Rough figures, taken from calculations and perturbed at random

Crystal	Case	Functional	Remark	Result
B4 ZnO	Ag_Zn-Li_Zn pair	approximate HSE06	Li_Zn probably holds its hole too weakly here	pair binding energy (Ag_Zn(+1) + Li_Zn(-1) → Ag_Zn–Li_Zn(0)) 0.86 eV
bulk hexagonal BN	Mg atom occupying a B site beside Mg on the B site	approximate HSE06	Mg_B–Mg_B(+2) can rearrange into a lower defect; the host may rearrange around Mg_B–Mg_B(+2); Mg_B–Mg_B can rearrange into a lower defect	stabilization energy of the pair in Mg_B(+1) + Mg_B(+1) → Mg_B–Mg_B(+2) 2.49 eV